Machine-learning estimates, not calculations

Calculations on Li on the Hf site paired with a Sn_Hf substitution in HfO2 (Pca21) with ML-HSE06 yield an energy lowering upon pairing, Li_Hf(-3) + Sn_Hf(0) → Li_Hf–Sn_Hf(-3) of 0.22 eV.

Calculations on a complex of a B_Ga substitution and zirconium on the gallium site in wurtzite GaN with surrogate HSE06 yield a binding energy for B_Ga(0) + Zr_Ga(+1) → B_Ga–Zr_Ga(+1) of 0.16 eV.

With ML-HSE06, we obtain for the 1NN complex of an interstitial Zr atom with Ca substituting for Zr in zircon, ZrSiO4 (remark: shallow levels aren't counted) a E(-1/-2) − E_VBM of 5.99 eV.

Calculations on a nearest-neighbor pair of Si on the Ca site and an Al_Ca substitution in cubic CaF2 with ML-predicted HSE06 yield a fixed-charge binding energy for Al_Ca(+1) + Si_Ca(0) → Al_Ca–Si_Ca(+1) of 0.76 eV.